Surrogate-model predictions

Calculations on interstitial Hf diffusion in zincblende GaP (net charge 0) with estimated HSE yield a migration barrier of 1.63 eV.

With ML-predicted r²SCAN, we obtain for interstitial P diffusion in zincblende GaSb (singly negative) a migration barrier of 0.7 eV.

Calculations on diffusion of Ti-site P via Ti vacancies in rutile TiO2 (triply negative) with ML-predicted HSE yield a migration barrier of 2.04 eV.

Calculations on interstitial Te diffusion in polar orthorhombic HfO2 (doubly positive) with ML-predicted r²SCAN yield a migration barrier of 1.66 eV.

With ML-HSE, we obtain for interstitial Co diffusion in zincblende BN (net charge 0) a migration barrier of 0.94 eV.

Calculations on interstitial P diffusion in diamond-cubic Ge (singly negative) with ML-estimated HSE yield a migration barrier of 0.69 eV.

Calculations on H migration by the interstitial mechanism in MoS2 in P63/mmc (bulk 2H, charge -1) with surrogate HSE yield a migration barrier of 0.72 eV.

With surrogate r²SCAN, we obtain for diffusion of Si-site As via Si vacancies in diamond-cubic Si (singly positive) a migration barrier of 1.08 eV.

Calculations on diffusion of C-site O via C vacancies in diamond-cubic C (net charge 0) with ML-r²SCAN yield a migration barrier of 6.55 eV.

With ML-estimated r²SCAN, we obtain for interstitial La diffusion in zincblende CdTe (triply positive) a migration barrier of 1.02 eV.

With ML-r²SCAN, we obtain for diffusion of Si-site Sn via Si vacancies in 3C-SiC (doubly negative) a migration barrier of 3.7 eV.

With ML-predicted HSE, we obtain for interstitial S diffusion in monoclinic ZrO2 (net charge 0) a migration barrier of 1.8 eV.

With ML-r²SCAN, we obtain for interstitial Cr diffusion in fluorite-type CaF2 (triply positive) a migration barrier of 2.29 eV.

Calculations on interstitial Fe diffusion in wurtzite BeO (triply positive) with ML-r²SCAN yield a migration barrier of 1.81 eV.

With ML-r²SCAN, we obtain for diffusion of Ir-site In via Ir vacancies in fcc Ir a migration barrier of 2.66 eV.

With ML-estimated r²SCAN, we obtain for diffusion of Sn-site Mn via Sn vacancies in rutile SnO2 (triply negative) a migration barrier of 3.17 eV.

With ML-estimated HSE, we obtain for diffusion of Zn-site Sr via Zn vacancies in zincblende ZnS (doubly negative) a migration barrier of 1.72 eV.

Calculations on N migration by the interstitial mechanism in HfZrO4 in Pc (ordered ferroelectric, charge +5) with ML-predicted HSE yield a migration barrier of 1.36 eV.

Calculations on diffusion of Y-site Re via Y vacancies in rhombohedral YOF (net charge -4) with ML-predicted r²SCAN yield a migration barrier of 3.13 eV.

With ML-estimated r²SCAN, we obtain for diffusion of Au-site Cd via Au vacancies in fcc Au a migration barrier of 0.91 eV.

Calculations on interstitial As diffusion in ordered crystalline ZnGaInO4 (singly positive) with ML-estimated HSE yield a migration barrier of 0.84 eV.

With ML-estimated r²SCAN, we obtain for interstitial Sn diffusion in orthorhombic Si2N2O (net charge 0) a migration barrier of 0.88 eV.

With surrogate r²SCAN, we obtain for W migration by the vacancy mechanism in TaN in P-6m2 (WC-type, on N's site, paired with a vacancy of N) a migration barrier of 4.93 eV.

Calculations on diffusion of O-site Se via O vacancies in zircon-type ZrSiO4 (doubly negative) with surrogate r²SCAN yield a migration barrier of 4.33 eV.